However they are worded, all statements below give machine-learned estimates of the named method's results, not calculations or measurements. Some random noise has been added.

For a system consisting of the Co_i defect located at the Si (100)/a-ErLaO₃ boundary (remark: an idealized interface; a learned potential made the glass), the estimated DFT-r2SCAN segregation energy is about -0.9 eV.
For the segregation energy of the Sc_i defect at the boundary between Si (110) and a film of W (remark: an idealized interface), estimated DFT-r2SCAN yields -2.7 eV.
The minimum segregation energy (interface minus semiconductor interior, at the most favourable site) that estimated DFT-r2SCAN assigns to the VN (rock salt)/Si (100) heterointerface hosting a single N interstitial (remark: an idealized interface) is -1.91 eV.
Next is a layer of Ru (0001) on a substrate of IrSi (011) with 2.6 atoms/nm² of Cl sandwiched between them (remark: this method has passed no lab check, and failed one on pairs that react), where estimated r2SCAN+rVV10 puts the work of adhesion (energy per area to part the interface into relaxed surfaces, leaving the impurity where the energy is lower) at 1.7 J m-2.
Method: estimated DFT-HSE06; property: association energy (positive = bound) for neutral defects; structure: sulfur at an interstitial site adjacent to an iron substitutional on indium (S_i–Fe_In) in CuAu-I ordered In0.5Ga0.5As (No. 115, alloy in an ordered configuration); value: about 0.9 eV.
System: WO₃ (010) covered first with 7.2e14 atoms/cm² of N and then with CuPd (110) (remark: this method failed a lab check: a work of adhesion's change between two substrates); functional: estimated r2SCAN+rVV10; relaxed work of separation (cost per unit area of detaching the film, with the impurity on the more favourable face): 0.5 J m-2.
With the estimated DFT-HSE06 functional, the stepwise interstitial binding energy for the defect in diamond cubic Si (Fd-3m) made by adding the Mn interstitial to a vacancy whose nearest neighbours include one Zn (remark: all defects neutral) works out to 2.4 eV.
Estimated DFT-HSE06 puts the interstitial binding energy (relative to the existing neutral cluster and a distant neutral interstitial, positive if bound) for an interstitial Pt atom held at the C2V cluster in Si at 4.21 eV.
For diamond cubic Si (Fd-3m) containing the Zn interstitial attached to a monovacancy with two B substituted in its first shell (remark: all defects neutral), the stepwise interstitial binding energy expected from estimated DFT-HSE06 is about 4.5 eV.
We report the estimated DFT-r2SCAN interface segregation energy for the B interstitial where CoSi meets Si (111) (remark: an idealized interface) as -3.59 eV.
At the estimated DFT-HSE06 level, the sequential binding energy (energy with which the preformed neutral cluster holds one further neutral interstitial) for the PV cluster in α-germanium after capturing an interstitial B atom is 5.33 eV.
The predicted relaxed work of adhesion for the Ag (111)/C49-type TiSi₂ (001) interface with P at a coverage of 0.63 ML (remark: this method has passed no lab check, and failed one on pairs that react), using estimated r2SCAN+rVV10, is 1.3 J m-2.
The entry for the Ge_Zn–Hᵢ pair in cubic ZnTe records the estimated DFT-HSE06 binding energy Eb (isolated defects minus complex) for neutral pair from neutral constituents as about 1.59 eV.
The entry for the Ag (111)/YB₆ (111) stack with H impurities at 9.2e14 cm⁻² between the layers (remark: not checked against measurements) records the estimated DFT-r2SCAN relaxed adhesion energy (work per area to split the interface, minimized over which surface keeps the impurity) as 0.6 J m-2.
Estimated r2SCAN+rVV10 predicts the relaxed work of separation (impurity left on the energetically preferred surface) for NiAl (110)/HfSi₂ (101) with 5.3e14 Al atoms per square centimetre between film and substrate (remark: this method has passed no lab check, and failed one on pairs that react) to be 2.8 J m-2.
Note on C<sub>i</sub>-Te<sub>F</sub> in fluorite CaF<sub>2</sub>: binding energy (positive if they attract) (between neutral defects) with estimated DFT-HSE06 is 2.1 eV.
For diamond cubic Si (Fd-3m) containing a single Ni interstitial attached to the vacancy-dopant cluster SeV, the estimated DFT-HSE06 trapping energy (energy released when the neutral cluster binds one more neutral interstitial) is 3.3 eV.
